ML estimates for possibly hypothetical materials (not calculations):

amorphous Al60Si40 oxynitride with 43% N | ML-r²SCAN+rVV10 (remark: a learned potential made the glass) | modulus of elasticity: 179 GPa
WNi<sub>3</sub>P<sub>4</sub> (space group #71), (010) surface | ML-r2SCAN meta-GGA | surface energy σ: 1.10 J m⁻²
Y<sub>3</sub>PtBi<sub>2</sub> (space group #62) | ML-r2SCAN meta-GGA | modulus of rigidity (G): 32.8 GPa
Y3TaO7 (space group C2221) | ML-r2SCAN meta-GGA | isotope-pure κ<sub>ph</sub> at room temperature, averaged over directions (BTE, r2SCAN): 2.62 W/(m K)
Rh host with Ti solute at T = 750 K | ML-r2SCAN meta-GGA | segregation free energy at grain boundaries (ΔF<sub>seg</sub>): -0.15 eV
LiAc<sub>2</sub>OsO<sub>6</sub> (space group #10) | ML-r2SCAN meta-GGA | estimated electronic band gap: 1.19 eV
Mg3Ag2Zn2P4 (space group I4/mmm) | ML-r2SCAN meta-GGA | plasma energy ħω_p: 1.53 eV
Al<sub>0.625</sub>Ga<sub>0.375</sub>As/AlAs heterojunction, strained to Ge (110) | ML-HSE06+SOC (remark: this method failed a lab check) | conduction band offset (second layer relative to the first layer): -0.21 eV
InSe monolayer/Zn (0001) interface | ML-r²SCAN+rVV10 with HSE06 band edges (remark: this method failed a lab check) | Φ<sub>Bn</sub>: 0.21 eV
TiV<sub>2</sub>Mo<sub>6</sub> (space group #12) | ML-r2SCAN meta-GGA | plasma energy ħω_p: 5.51 eV
Co (0001)–Zr-ended ZrB<sub>2</sub> (0001) interface | ML-r²SCAN+rVV10 (remark: this method failed a lab check) | interfacial cleavage energy: 4.75 J m⁻²
GdSi<sub>2</sub> deposited on GaN (10-10) | ML-r²SCAN with HSE06 band edges (remark: this method failed a lab check; 4f levels left out) | Φ<sub>Bn</sub>: 0.85 eV